About these data: all values are estimated by a machine-learned model of the named method and are neither calculated nor measured. Some random noise has been added.

For the 1NN complex of a single H atom replacing O with Ta occupying one Hf site in monoclinic HfO2, we find the estimated HSE06 binding energy (drop in energy from two distant neutral defects to one neutral pair) to be about 1.9 eV.
The estimated r2SCAN relaxed work of separation for the CuAu(101)/rutile-type SnO2(101) junction incorporating 1.3e15 C atoms per square centimetre (remark: not checked against measurements) is about 0.12 J/m².
Next is the Mg-on-Si substitution at the SiGe3(001) face beneath a layer of amorphous Y0.9Hf0.1O1.55 (remark: an idealized interface; a learned potential made the glass), where estimated r2SCAN puts the segregation energy (final minus initial energy as the dopant leaves the semiconductor interior for the best interface site) at about -1.5 eV.
Evaluating the binding energy (separated minus paired, all defects neutral) for the first-neighbour pair formed by an interstitial Cr atom and one Li atom in an interstitial position in zinc-blende GaAs with estimated HSE06 gives about 0.61 eV.
As for an extra Ta atom between lattice sites adjacent to a single C atom replacing O in CeO2 (remark: all defects neutral), the pairwise binding energy with estimated HSE06 comes out at 2.9 eV.
Going by estimated r2SCAN+rVV10, the relaxed work of separation (cost per unit area of detaching the film, with the impurity on the more favourable face) for Ir(001) on fluorite-type CaF2(111) with 3.9 atoms of C per square nanometre trapped beneath the film (remark: this method failed a lab check: a work of adhesion's change between two substrates) should be 0.5 J/m².
Applied to one Ti atom in an interstitial position trapped by a vacancy decorated with four Bi on adjacent substitutional sites in Si (remark: all defects neutral), estimated HSE06 gives the interstitial-to-cluster binding energy as 0.91 eV.
The table lists the estimated HSE06 pair binding energy (energy of the isolated neutral defects minus that of the neutral pair) for the nearest-neighbour pair of Ag substituting for Si and Ba occupying one Si site in silicon as 1.65 eV.
Estimated r2SCAN+rVV10 | the Sn(100)/B-ended aluminium diboride-type ScB2(0001) junction incorporating Zr at 1.08 monolayer coverage (remark: this method has passed no lab check, and failed one on pairs that react) | separation energy per unit area (after relaxation, impurity kept on the side that minimizes the energy) | about 3.34 J/m²
Applied to a layer of Bi(0001) on a substrate of Pd2Si(0001) (Fe2P structure) with O at 13.8 atoms per nm² sandwiched between them (remark: this method has passed no lab check, and failed one on pairs that react), estimated r2SCAN+rVV10 gives the relaxed separation work as 0.9 J/m².
With estimated HSE06, the pair binding energy (neutral charge states, negative if unbound) for a single N interstitial next to Se substituting for O in rutile GeO2 is 1.4 eV.
With the estimated r2SCAN+rVV10 functional, the relaxed separation energy per unit area for the Pt(111)/rutile-type TiO2(110) boundary decorated with P at an areal density of 7.8 nm^-2 (remark: this method failed a lab check: a work of adhesion's change between two substrates) works out to 1.1 J/m2.
Next is Nb(110) bonded to Ta-ended Ta2B(001) (CuAl2 structure) with an amount of B equivalent to 0.78 ML in between (remark: not checked against measurements), where estimated r2SCAN puts the relaxed work of adhesion at 5.6 J/m².
The segregation energy (best interface site versus semiconductor bulk, negative values favour pile-up) that estimated r2SCAN assigns to Mg on a host lattice site at the Lu (hcp)/Si(001) interface (remark: an idealized interface) is about -2.36 eV.
Result for a defect pair in hexagonal La2O3 with one Sc atom in an interstitial position next to Al on the La sublattice, estimated HSE06 level, binding energy (neutral pair relative to its separate neutral parts, positive if bound): 2.4 eV.
Going by estimated r2SCAN+rVV10, the interfacial work of separation for the Mo(110)/Ga2O3(100) (β-gallia structure) junction incorporating 0.60 ML of C (remark: this method failed a lab check: a work of adhesion's change between two substrates) should be 0.98 J/m2.
The interface segregation energy for the Ni_i defect sitting between the YPd3 film and the Ge(001) surface (remark: an idealized interface), according to estimated r2SCAN, is about -0.6 eV.
The segregation energy (energy change on moving the dopant from inside the semiconductor to its most stable interface site) obtained with estimated r2SCAN for the amorphous TaYO4/Si(001) interface with one Ni atom in an interstitial position (remark: an idealized interface; a learned potential made the glass) is -0.1 eV.
